Estimates, from a fitted model

ML-estimated energy gap [eV]
Rb0.99Cs0.01F 10.17
LaYV2O8 3.45
Ba3Sc(GaO3)3 4.75
Ga3SbAs2 0.88
RbBi3Se2O3 0.98
RbSrTeO3F (P-6m2) 4.23
Gd2Mn3P4S12 2.25
Rb2NaYI6 3.70
Sr2Ag7O14 1.36
Cs2Ti0.8Sn0.2Cl6 2.51
SbTeS2N 1.41
Cu0.42Bi1.92Sb0.08Se3 0.64
C6H4InI 2.49
EuZn3HgSe5 1.81
Y4BCl0.7Br5.3 1.27
triclinic TlAu(BrO3)4 (P1) 2.61
CrI3N 1.14
Cs3Sb1.55Bi0.45Cl9 2.83
MgTa1.96Ti0.04O6 4.21
Sr4CoO6 1.53
KN0.99P0.01O3 4.32
K2La2P2S9 3.54
Ba3Zn3Si2S3O7 4.57
Pb0.77Ag0.23Se 0.35